Surrogate-model predictions

We ran estimated r2SCAN+rVV10 on tetragonal Ca4Sb2O (001)/cubic InSb (100) and found that its work of interfacial separation is 0.71 J m-2.
We ran estimated r2SCAN+rVV10 on orthorhombic NiSi (001)/orthorhombic MgSiN2 (100) (remark: this method failed a lab check: work of separation) and found that its work of interfacial separation is 3.15 J m-2.